At the ML-r2SCAN level, Al4AuCeGe2 in R-3m shows a bare plasma frequency ωpl of 2.9 eV. According to ML-r2SCAN, BMnW in Pnma has a bare plasma frequency ωpl of 2.8 eV. At the ML-r2SCAN level, Ca2GePt2 in Immm shows a bare plasma frequency ωpl of 4.6 eV. According to ML-r2SCAN, La11Mg2Rh6ScTi6 in C2/m has a bare plasma frequency ωpl of 1.8 eV. According to ML-r2SCAN, AlGaPtTa4 in P4/mmm has a bare plasma frequency ωpl of 4.3 eV. At the ML-r2SCAN level, BaGa2IrNi in I-4m2 shows a bare plasma frequency ωpl of 3.7 eV. At the ML-r2SCAN level, FePd9W2 in P4/mmm shows a bare plasma frequency ωpl of 2.8 eV. At the ML-r2SCAN level, Al3Fe10Sn12V6Zn7 in P-62m shows a bare plasma frequency ωpl of 1.7 eV.